# Approximate values from a learned model for possibly hypothetical materials (not simulated directly)

C9H11N3O3S2 [P-1]; ML-r2SCAN+rVV10; energy separation ΔE to the next valence band: 0.054 eV
Ni$_{6}$Pt$_{2}$Ge [C2/m]; ML-r²SCAN; smallest principal plasma frequency: 4.13 eV
Li$_{2}$BeBr$_{4}$ [I$\bar{4}$2m]; ML-r2SCAN+rVV10; hole effective mass in the ab plane: 3.06 m_e
Zr$_{2}$Rh$_{9}$As [P2/c]; ML-r²SCAN; luminous transmittance T$_{lum}$ for a 10 nm thin film: 16.8 %